Compound & Space group & Case & Functional & Remark & Conduction band minimum below the vacuum level [eV] \\
\hline
NGO & #62 & (100) face, from the bulk band edges & ML-r2SCAN+U & 4f levels left out & 2.4 \\
Mg4 O9 Sc2 & #13 & (10$\bar{1}$) face, from the bulk band edges & ML-r2SCAN+U & - & 1.9 \\
KF & Fm-3m & (100) surface, from the bulk band edges & ML-HSE & - & -0.7 \\
Co1 F5 Zn1 & #4 & (101) face, from the bulk band edges & ML-HSE & - & 6.9 \\
As1 K2 S4 Sb1 & #7 & (010) face, from the bulk band edges & ML-HSE & - & 2.3 \\
Cu2 In1 S3 Sb1 Se1 & #1 & (10$\bar{1}$) face, from the bulk band edges & ML-HSE & - & 4.2 \\
Ca2Al2O5 & Ima2 & (010) surface, from the bulk band edges & ML-r²SCAN & - & 2.1 \\
O12 Sn2 Ti5 & #11 & (001) face, from the bulk band edges & ML-r²SCAN & - & 3.9 \\
Mg1 Mn1 O4 Zn1 & #74 & (011) face, from the bulk band edges & ML-r2SCAN+U & - & 3.2 \\
MnP2O8 & C2/c & (10-1) surface, from the bulk band edges & ML-r2SCAN+rVV10 & - & 7.4 \\
As1 N1 S1 Sr4 & #107 & (100) face, from the bulk band edges & ML-r²SCAN & - & 1.6 \\
Ag2 Ga1 In1 Se4 & #82 & (102) face, from the bulk band edges & ML-r²SCAN & - & 5.0 \\
gadolinium orthogallate & #167 & (10$\bar{1}$4) face, from the bulk band edges & ML-r²SCAN & - & 2.3 \\
zirconium oxide & #60 & (021) face, from the bulk band edges & ML-r²SCAN & - & 2.7 \\
SrAgLaRuO6 & Pc & (100) surface, from the bulk band edges & ML-HSE & - & 4.5 \\
lithium aluminum chloride & #14 & (100) face, from the bulk band edges & ML-r²SCAN & - & 2.1 \\
Ca2 N2 Zn1 & #139 & (211) face, from the bulk band edges & ML-r²SCAN & - & 1.8 \\
In1 O1 Sb1 Sr1 & #146 & (01$\bar{1}$2) face, from the bulk band edges & ML-r²SCAN & - & 2.8 \\
Ga4GeO8 & C2/m & (110) surface, from the bulk band edges & ML-r²SCAN & - & 4.8 \\
Ni2 S4 Si1 & #227 & (100) face, from the bulk band edges & ML-r²SCAN & - & 5.2 \\
As6 Zn1 & #5 & (100) face, from the bulk band edges & ML-HSE & - & 4.0 \\
La3 Nb1 O7 & #63 & (011) face, from the bulk band edges & ML-HSE & - & 2.3 \\
dibarium ferrite & #55 & (010) face, from the bulk band edges & ML-r²SCAN & - & 2.3 \\
Ba12FeV3S20 & Pm & (100) surface, from the bulk band edges & ML-r2SCAN+rVV10 & - & 3.2 \\
H1 Pr1 Se1 & #176 & (11$\bar{2}$0) face, from the bulk band edges & ML-r2SCAN+rVV10 & 4f levels left out & 2.9 \\
Sr3CaWO6 & R-3c & (02-21) surface, from the bulk band edges & ML-r²SCAN & - & 1.4 \\
Ra7NiMo9O35 & P-1 & (1-10) surface, from the bulk band edges & ML-r²SCAN & - & 3.2 \\
As4 Ca2 Cd1 Sr2 Zn1 & #118 & (103) face, from the bulk band edges & ML-HSE & - & 2.3 \\
Ga1 Se2 Zn1 & #31 & (120) face, from the bulk band edges & ML-HSE & - & 4.0 \\
Y3Si2S8Br & C2/c & (20-1) surface, from the bulk band edges & ML-HSE & - & 3.7 \\
Ag2 C2 Ca1 O6 & #148 & (0001) face, from the bulk band edges & ML-HSE & - & 3.3 \\
Np1 O3 V1 & #2 & (010) face, from the bulk band edges & ML-r²SCAN & - & 2.5 \\